According to ML-r²SCAN, orthorhombic BaSrSi in Pnma (at 300 K) has a lattice thermal conductivity without isotope scattering of 1.35 W/m-K.
According to ML-r²SCAN, monoclinic KClO₃ in P2₁/m (temperature: 300) has a r2SCAN-BTE orientationally averaged lattice thermal conductivity at 300 K in the isotopically pure limit of 1.07 W/m-K.
According to ML-r²SCAN, Sr3HoNbRuO11 in P21/c has a r2SCAN-BTE orientationally averaged lattice thermal conductivity at 300 K in the isotopically pure limit of 2.24 W/m-K.
At the ML-r2SCAN+rVV10 level, tetragonal Sc₂Sn₃Te₆ in P4̄m2 (at 300 K) shows a lattice thermal conductivity without isotope scattering of 1.20 W/m-K.
At the ML-r²SCAN level, Rb4B9S9 in P-1 (at 300 K) shows a lattice thermal conductivity without isotope scattering of 0.42 W/m-K.
According to ML-r2SCAN+rVV10, α-Li₂MnSnS₄ has a r2SCAN-BTE orientationally averaged lattice thermal conductivity at 300 K in the isotopically pure limit of 6.0 W/m-K.
According to ML-r2SCAN+rVV10, monoclinic NaAgZrS₃ in Cc (temperature: 300) has a r2SCAN-BTE orientationally averaged lattice thermal conductivity at 300 K in the isotopically pure limit of 0.83 W/m-K.
According to ML-r2SCAN+rVV10, triclinic Cs₂Cu₂NpTe₄ in P1̄ (temperature: 300) has a r2SCAN-BTE orientationally averaged lattice thermal conductivity at 300 K in the isotopically pure limit of 0.85 W/m-K.
At the ML-r2SCAN+rVV10 level, orthorhombic RbLa₂AgS₄ in Cmcm (at 300 K) shows a lattice thermal conductivity without isotope scattering of 1.78 W/m-K.
At the ML-r2SCAN+rVV10 level, monoclinic Cu₃VOS₃ in Cc shows a r2SCAN-BTE orientationally averaged lattice thermal conductivity at 300 K in the isotopically pure limit of 3.8 W/m-K.
According to ML-r2SCAN+rVV10, tetragonal K₂BaTa₂O₇ in I4/mmm has a r2SCAN-BTE orientationally averaged lattice thermal conductivity at 300 K in the isotopically pure limit of 5.7 W/m-K.
According to ML-r²SCAN, triclinic BaSrC₃ in P1̄ (temperature: 300) has a r2SCAN-BTE orientationally averaged lattice thermal conductivity at 300 K in the isotopically pure limit of 2.61 W/m-K.
According to ML-r²SCAN, orthorhombic Zn₂(SO₃)F₂ in Pnma (at 300 K) has a lattice thermal conductivity without isotope scattering of 2.33 W/m-K.
According to ML-r²SCAN, monoclinic K₃Bi₂NbV₂O₁₂ in Cc (temperature: 300) has a r2SCAN-BTE orientationally averaged lattice thermal conductivity at 300 K in the isotopically pure limit of 0.78 W/m-K.
According to ML-r²SCAN, triclinic ordered Mg₂Sn₀.₅Si₀.₅ in P1 (at 300 K) has a lattice thermal conductivity without isotope scattering of 3.5 W/m-K.
According to ML-r2SCAN+U, tetragonal V₂Zn₄Co₃O₁₂ in P4₂/nmc (at 300 K) has a lattice thermal conductivity without isotope scattering of 6.7 W/m-K.
According to ML-r²SCAN, tetragonal ordered Cd₀.₅Zn₀.₅SiSb₂ in I4̄ has a r2SCAN-BTE orientationally averaged lattice thermal conductivity at 300 K in the isotopically pure limit of 9.8 W/m-K.
According to ML-r²SCAN, Zn2WO5 in Cm (at 300 K) has a lattice thermal conductivity without isotope scattering of 2.02 W/m-K.
At the ML-r²SCAN level, hexagonal MgAu₂O₃ in P6₃22 (at 300 K) shows a lattice thermal conductivity without isotope scattering of 11.2 W/m-K.
According to ML-r2SCAN+rVV10, orthorhombic InBS₃ in Cmc2₁ (at 300 K) has a lattice thermal conductivity without isotope scattering of 6.1 W/m-K.
At the ML-r²SCAN level, monoclinic Sr₂Y₂SiO₇ in P2₁ (at 300 K) shows a lattice thermal conductivity without isotope scattering of 1.63 W/m-K.
According to ML-r²SCAN, tetragonal Er₂Ca₂GeO₇ in P4̄2₁m has a r2SCAN-BTE orientationally averaged lattice thermal conductivity at 300 K in the isotopically pure limit of 1.93 W/m-K.
At the ML-r²SCAN level, hexagonal ordered Sc₀.₂₅Ga₀.₇₅N in P6₃mc (temperature: 300) shows a r2SCAN-BTE orientationally averaged lattice thermal conductivity at 300 K in the isotopically pure limit of 69 W/m-K.
According to ML-r²SCAN, tetragonal Sc₂S₃ in P4̄m2 (temperature: 300) has a r2SCAN-BTE orientationally averaged lattice thermal conductivity at 300 K in the isotopically pure limit of 6.9 W/m-K.
According to ML-r2SCAN+rVV10, monoclinic Zn₃Bi₂Te₂S₄ in C2/c (at 300 K) has a lattice thermal conductivity without isotope scattering of 1.44 W/m-K.
At the ML-r²SCAN level, tetragonal SiMg₂C₂ in I4/mcm (temperature: 300) shows a r2SCAN-BTE orientationally averaged lattice thermal conductivity at 300 K in the isotopically pure limit of 19.9 W/m-K.
At the ML-r²SCAN level, rhombohedral Eu₃InO₆ in R3̄ shows a r2SCAN-BTE orientationally averaged lattice thermal conductivity at 300 K in the isotopically pure limit of 8.6 W/m-K.
According to ML-r²SCAN, Na2SrV4O12 in P4/nbm (at 300 K) has a lattice thermal conductivity without isotope scattering of 1.67 W/m-K.
According to ML-r2SCAN+rVV10, monoclinic Zn(OH)F in P2₁/c (at 300 K) has a lattice thermal conductivity without isotope scattering of 3.9 W/m-K.
At the ML-r²SCAN level, monoclinic Ba₂Y₂S₅ in P2₁/m shows a r2SCAN-BTE orientationally averaged lattice thermal conductivity at 300 K in the isotopically pure limit of 2.52 W/m-K.
At the ML-r²SCAN level, rhombohedral ordered In₁.₅Ga₀.₅O₃ in R3̄ (at 300 K) shows a lattice thermal conductivity without isotope scattering of 11.7 W/m-K.
According to ML-r²SCAN, rhombohedral Li₂Mg(CO₃)₂ in R3̄m (at 300 K) has a lattice thermal conductivity without isotope scattering of 5.2 W/m-K.